Machine-learning estimates, not calculations

Task: estimate the ML-estimated HSE06 hybrid DFT result for the beryllium-nitrogen pair (Be_{i}–N_{O}) in monoclinic HfO2.
Answer: binding energy (positive if they attract) (N_O(-1) + Be_i(0) → N_O–Be_i(-1)) 0.27 eV

Task: estimate the ML-predicted HSE06 hybrid DFT result for the copper-vacancy pair (Cu_{i}–V_{C}) in 4H-CSi (P6_3mc, No. 186).
Answer: binding energy (positive if they attract) (Fermi level at the valence band's top) 0.27 eV

Task: estimate the estimated HSE06 hybrid DFT result for Al on Si's site next to interstitial Li in alpha-quartz SiO2 (P3221).
Answer: binding energy (positive if they attract) (Al_Si(-1) + Li_i(-1) → Al_Si–Li_i(-2)) -0.27 eV

Task: estimate the ML-estimated HSE06 hybrid DFT result for the tellurium-fluorine pair (TeO–FO) in α-Al2O3.
Answer: binding energy (positive if they attract) (Fermi level at the valence band's top) -0.85 eV

Task: estimate the surrogate HSE06 hybrid DFT result for the antimony-cadmium pair (SbGa–CdGa) in wurtzite GaN.
Answer: binding energy (positive if they attract) (Cd_Ga(-1) + Sb_Ga(+2) → Cd_Ga–Sb_Ga(+1)) 0.92 eV

Q: What does ML-estimated HSE06 hybrid DFT give for the zinc-zinc pair (ZnZr–ZnZr) in monoclinic O2Zr (P2_1/c, No. 14)?
A: The binding energy (positive if they attract) (Zn_Zr(-1) + Zn_Zr(0) → Zn_Zr–Zn_Zr(-1)) is 1.29 eV.

Q: What does ML-estimated HSE06 hybrid DFT give for Te on O's site next to a vacancy of Zr in HfZrO4 (Pc) (an ordered alloy)?
A: The binding energy (positive if they attract) (Te_O(+4) + v_Zr(0) → Te_O–v_Zr(+4)) is 7.25 eV.

Task: estimate the estimated HSE06 hybrid DFT result for Li on Ga's site next to interstitial K in InGaZnO4 (P2/m) (an ordered alloy).
Answer: binding energy (positive if they attract) (Li_Ga(0) + K_i(+1) → Li_Ga–K_i(+1)) 0.61 eV

Task: estimate the ML-predicted HSE06 hybrid DFT result for Ag on Ge's site next to interstitial H in α-quartz GeO2 (P3121).
Answer: binding energy (positive if they attract) (Ag_Ge(-3) + H_i(+1) → Ag_Ge–H_i(-2)) 3.26 eV

Q: What does ML-predicted HSE06 hybrid DFT give for the tellurium-arsenic pair (TeO–AsBe) in wurtzite BeO (P6_3mc, No. 186)?
A: The binding energy (positive if they attract) (between neutral defects) is 1.55 eV.

Task: estimate the surrogate HSE06 hybrid DFT result for the hydrogen-titanium pair (H_{i}–Ti_{W}) in 2H-Se2W.
Answer: binding energy (positive if they attract) (Fermi level at the valence band's top) 0.47 eV

Task: estimate the ML-predicted HSE06 hybrid DFT result for the lithium-silicon pair (Li_{i}–Si_{C}) in cubic diamond (C).
Answer: binding energy (positive if they attract) (Fermi level at the conduction band's bottom) 1.14 eV

Task: estimate the ML-HSE06 hybrid DFT result for the chromium-manganese pair (Cr_{i}–Mn_{Ga}) in zinc-blende GaP (F-43m, No. 216).
Answer: binding energy (positive if they attract) (Mn_Ga(-1) + Cr_i(+1) → Mn_Ga–Cr_i(0)) 1.18 eV

Q: What does surrogate HSE06 hybrid DFT give for the zinc-yttrium pair (ZnSn–YSn) in alpha-OSn?
A: The binding energy (positive if they attract) (between neutral defects) is 0.6 eV.

Q: What does ML-estimated HSE06 hybrid DFT give for Cd on Zn's site next to Mg on Zn's site in wurtzite ZnO (P63mc)?
A: The binding energy (positive if they attract) (Cd_Zn(0) + Mg_Zn(0) → Cd_Zn–Mg_Zn(0)) is 0.02 eV.

Task: estimate the estimated HSE06 hybrid DFT result for the lutetium-lanthanum pair (LuMg–LaMg) in periclase (MgO).
Answer: binding energy (positive if they attract) (Fermi level at the valence band's top) -0.45 eV

Q: What does surrogate HSE06 hybrid DFT give for the lutetium-gallium pair (LuCa–GaCa) in CaF2 (Fm-3m, No. 225)?
A: The binding energy (positive if they attract) (Ga_Ca(-1) + Lu_Ca(-1) → Ga_Ca–Lu_Ca(-2)) is 1.04 eV.

Q: What does ML-estimated HSE06 hybrid DFT give for C on Al's site next to In on Al's site in wurtzite AlN (P63mc)?
A: The binding energy (positive if they attract) (C_Al(-1) + In_Al(0) → C_Al–In_Al(-1)) is 0.48 eV.

Q: What does estimated HSE06 hybrid DFT give for interstitial Cr next to interstitial K in diamond cubic Si (Fd-3m)?
A: The binding energy (positive if they attract) (between neutral defects) is 0.31 eV.

Task: estimate the ML-predicted HSE06 hybrid DFT result for the yttrium-bromine pair (YHf–BrO) in hafnon (HfO4Si).
Answer: binding energy (positive if they attract) (Br_O(+1) + Y_Hf(-1) → Br_O–Y_Hf(0)) 0.51 eV

Q: What does ML-estimated HSE06 hybrid DFT give for Mg on Si's site next to interstitial Cr in beta-Si3N4 (P63/m)?
A: The binding energy (positive if they attract) (Fermi level at the valence band's top) is 2.57 eV.

Task: estimate the ML-HSE06 hybrid DFT result for the zirconium-chlorine pair (ZrIn–ClO) in bixbyite In2O3 (Ia-3, No. 206).
Answer: binding energy (positive if they attract) (Fermi level at the host's own trapped hole's level) -0.59 eV

Q: What does ML-HSE06 hybrid DFT give for the beryllium-vacancy pair (Be_{i}–V_{P}) in zinc-blende InP?
A: The binding energy (positive if they attract) (Fermi level at the valence band's top) is -0.42 eV.

Q: What does surrogate HSE06 hybrid DFT give for the vacancy-carbon pair (VO–CO) in cassiterite (O2Sn)?
A: The binding energy (positive if they attract) (Fermi level at mid-gap) is -0.5 eV.

Task: estimate the ML-predicted HSE06 hybrid DFT result for the yttrium-iron pair (YZr–FeZr) in zircon-type O4SiZr.
Answer: binding energy (positive if they attract) (between neutral defects) 0.87 eV

Q: What does ML-estimated HSE06 hybrid DFT give for the manganese-boron pair (Mn_{i}–B_{Ge}) in diamond-cubic Ge (Fd-3m, No. 227)?
A: The binding energy (positive if they attract) (Fermi level at the valence band's top) is 0.7 eV.

Task: estimate the ML-estimated HSE06 hybrid DFT result for the rhenium-beryllium pair (ReW–BeW) in 2H-S2W (P6_3/mmc, No. 194).
Answer: binding energy (positive if they attract) (Be_W(-2) + Re_W(+1) → Be_W–Re_W(-1)) 1.03 eV

Task: estimate the surrogate HSE06 hybrid DFT result for the copper-vacancy pair (Cu_{i}–V_{La}) in rhombohedral AlLaO3 (R-3c, No. 167).
Answer: binding energy (positive if they attract) (Fermi level at the valence band's top) 1.75 eV